rhombohedral Mg3RuZn8 (space group R3m, No. 160) / ML-r²SCAN / elastic constant (C12): 53 GPa
Y6C2OP3 (space group C2/m) / ML-r²SCAN / elastic constant (C12): 55 GPa
tetragonal Mo4WGa3 (space group I4/mcm, No. 140) / ML-r²SCAN / elastic constant (C12): 163 GPa
rhombohedral CaLaRuSi (space group R3m, No. 160) / ML-r2SCAN+rVV10 / elastic constant (C12): 51 GPa
YMnPdSi2 (space group I-4m2) / ML-r²SCAN / elastic constant (C12): 70 GPa
orthorhombic RbV2O4 (space group Pnma, No. 62) / ML-r2SCAN+U / elastic constant (C12): 51 GPa
orthorhombic YV3O9 (space group C2221, No. 20) / ML-r²SCAN / elastic constant (C12): 31 GPa
Sc3RhIn3Hf2 (space group P-62m) / ML-r²SCAN / elastic constant (C12): 64 GPa
BaScAlGe2 (space group R-3m) / ML-r²SCAN / elastic constant (C12): 33 GPa
triclinic Y5Sc15In12O48 (space group P-1, No. 2) / ML-r²SCAN / elastic constant (C12): 130 GPa
NdMnB4 (space group Pbam) / ML-r²SCAN / elastic constant (C12): 61 GPa
orthorhombic SrCaZn2Fe2Sb4 (space group Cmcm, No. 63) / ML-r²SCAN / elastic constant (C12): 30 GPa
tetragonal V4Te5 (space group P42/nmc, No. 137) / ML-r²SCAN / elastic constant (C12): 22 GPa
Mg3NiSnH2Ru2 (space group Pmm2) / ML-r²SCAN / elastic constant (C12): 75 GPa
monoclinic BaSrHfTe3Se (space group P21, No. 4) / ML-r2SCAN+rVV10 / elastic constant (C12): 22 GPa
LaRh2SnAl (space group P4/nmm) / ML-r²SCAN / elastic constant (C12): 99 GPa